Properties predicted by machine learning for materials that may not exist

The P–Ni antisite pair in monoclinic CuNiP2O7 (space group C2) (charge: 0) was studied in ML-r2SCAN+U, where its antisite pair formation energy (nearby sites) equals 3.65 eV.
Within ML-r2SCAN, the Si–Zr antisite pair in orthorhombic Zr5Si4 (space group Pnma) (charge: 0) is found to have an antisite pair formation energy (nearby sites) of 4.68 eV.